Neural-network predictions for possibly hypothetical materials (not simulated directly)

P2_1/m HfTe3(10-1)/Pbam PbZrO3(100) Schottky contact
functional: ML-r²SCAN+rVV10 with HSE06 band edges
remark: this method failed a lab check
ΦBn: 2.13 eV

Cmcm TiSi2(001) on Ia-3 Gd2O3(110)
functional: ML-r²SCAN+rVV10 with HSE06 band edges
remark: this method failed a lab check; 4f levels left out
ΦBn: 1.41 eV

Cmc21 MoP2(111) on Pnma CuSbS2(001)
functional: ML-r²SCAN+rVV10 with HSE06 band edges
remark: this method failed a lab check
ΦBn: 0.65 eV

I4/mcm CoSn2(110)/Immm RbO(011) Schottky contact
functional: ML-r²SCAN+rVV10 with HSE06 band edges
remark: this method failed a lab check
ΦBn: 2.64 eV

P-62m TaN(11-20) on P212121 Rb2S5(001)
functional: ML-r²SCAN+rVV10 with HSE06 band edges
remark: this method failed a lab check
ΦBn: 1.95 eV

Pm-3m AuZn(100) on R-3m MgSiAs2(01-12)
functional: ML-r²SCAN+rVV10 with HSE06 band edges
remark: this method failed a lab check
ΦBn: 0.43 eV

Fm-3m Ir(100)/Fddd BaAu2P4(001) Schottky contact
functional: ML-r²SCAN+rVV10 with HSE06 band edges
remark: this method failed a lab check
ΦBn: 0.42 eV

Fm-3m Ir(100)/Imma Zn2SnO4(001) [spinel (100)] Schottky contact
functional: ML-r²SCAN+rVV10 with HSE06 band edges
remark: this method failed a lab check
ΦBn: 0.45 eV

Pnma Ni3B(010)/R-3m Ba2NF(10-14) Schottky contact
functional: ML-r²SCAN+rVV10 with HSE06 band edges
remark: this method failed a lab check
ΦBn: 0.52 eV

Fm-3m YSb(100)/Pm-3m BaSnO3(100) Schottky contact
functional: ML-r²SCAN+rVV10 with HSE06 band edges
remark: this method failed a lab check
ΦBn: -0.51 eV

Fm-3m Al(111)/P4_2/mnm MgSb2O6(101) Schottky contact
functional: ML-r²SCAN+rVV10 with HSE06 band edges
remark: this method failed a lab check
ΦBn: -0.15 eV

Fm-3m Al(111)/I-42d CuBSe2(110) Schottky contact
functional: ML-r²SCAN+rVV10 with HSE06 band edges
remark: this method failed a lab check
ΦBn: 1.38 eV

I4_1md NbP(001)/I23 Bi12GeO20(100) Schottky contact
functional: ML-r²SCAN+rVV10 with HSE06 band edges
remark: this method failed a lab check
ΦBn: 0.88 eV

I4_1/amd Mo2N(101)/F-43m InP(110) Schottky contact
functional: ML-r²SCAN+rVV10 with HSE06 band edges
remark: this method failed a lab check
ΦBn: 0.48 eV

Fm-3m Ag(111)/Pna2_1 BeSiN2(010) Schottky contact, lattice match 2
functional: ML-r²SCAN+rVV10 with HSE06 band edges
remark: this method failed a lab check
ΦBn: 3.57 eV

P6_3/mmc TaS2(0001)/F-43m TiPtSn(100) Schottky contact
functional: ML-r²SCAN+rVV10 with HSE06 band edges
remark: this method failed a lab check
ΦBn: 0.68 eV

Fm-3m Cu(100) on I-42d CuInTe2(110)
functional: ML-r²SCAN+rVV10 with HSE06 band edges
remark: this method failed a lab check
ΦBn: 0.27 eV

Fm-3m YH2(111) on Pnma LaGaO3(100)
functional: ML-r²SCAN+rVV10 with HSE06 band edges
remark: this method failed a lab check
ΦBn: 1.14 eV

Pnma IrSi(101)/Fm-3m BaSe(100) Schottky contact
functional: ML-r²SCAN+rVV10 with HSE06 band edges
remark: this method failed a lab check
ΦBn: 0.88 eV

I4_1md NbAs(101)/Pa-3 PtP2(100) Schottky contact
functional: ML-r²SCAN+rVV10 with HSE06 band edges
remark: this method failed a lab check
ΦBn: 0.92 eV

P6_3/mmc V2GaC(10-10)/Pnma SrCaSi(100) Schottky contact
functional: ML-r²SCAN+rVV10 with HSE06 band edges
remark: this method failed a lab check
ΦBn: 0.51 eV

P63/mmc Mo2GaC(0001) on I-4 ZnAl2Se4(100)
functional: ML-r²SCAN+rVV10 with HSE06 band edges
remark: this method failed a lab check
ΦBn: 1.86 eV

P4/mmm TiAl(001)/I-42m Cu2ZnSiTe4(001) Schottky contact
functional: ML-r²SCAN+rVV10 with HSE06 band edges
remark: this method failed a lab check
ΦBn: 0.58 eV

Fm-3m LuS(100) on P4/nmm SnO(001)
functional: ML-r²SCAN+rVV10 with HSE06 band edges
remark: this method failed a lab check
ΦBn: -0.33 eV